A fitted model's guesses for materials that may not exist (not simulated directly)

[ML-DFT (PBEsol)] Co2Ru3 intermetallic (No. 139): bulk modulus B_0 = 295 GPa
[ML-r²SCAN+rVV10] strontium copper antimonide Sr3Cu2Sb4 (No. 12): bulk modulus B_0 = 47.0 GPa
[ML-r²SCAN+rVV10] SmCoGa4 (Cmcm): bulk modulus B_0 = 100 GPa
[ML-r²SCAN+rVV10] NH4TiOF3 (Pma2): bulk modulus B_0 = 41.4 GPa
[ML-r²SCAN+rVV10] Sr5Eu10Bi9 intermetallic (No. 151): bulk modulus B_0 = 32.9 GPa
[ML-r2SCAN meta-GGA] HfTiSi2O8 (No. 119): bulk modulus B_0 = 242 GPa
[ML-r²SCAN+rVV10] Cs5Hg2I4Br5 (No. 140): bulk modulus B_0 = 12.9 GPa
[ML-r2SCAN meta-GGA] Mg6NbB2Sb6Ir12 (P4/nmm): bulk modulus B_0 = 168 GPa
[ML-r2SCAN meta-GGA] Ba3Sr3Ag6As2P4 (No. 189): bulk modulus B_0 = 55 GPa
[ML-r2SCAN meta-GGA] barium calcium manganese oxide Ba24Ca7MnO32 (No. 160): bulk modulus B_0 = 74 GPa
[ML-r2SCAN meta-GGA] K8TeMoO10 (No. 79): bulk modulus B_0 = 40.7 GPa
[ML-r²SCAN+rVV10] Y4SiSe2 (Cmcm): bulk modulus B_0 = 75 GPa
[ML-r2SCAN meta-GGA] La5Bi4As4O6 (No. 139): bulk modulus B_0 = 61 GPa
[ML-r²SCAN+rVV10] PdHgIn2 (P42/mnm): bulk modulus B_0 = 80 GPa
[ML-r2SCAN meta-GGA] calcium yttrium copper silicide CaYCu3Si (No. 65): bulk modulus B_0 = 77 GPa
[ML-r2SCAN meta-GGA] CaDyNS (No. 160): bulk modulus B_0 = 99 GPa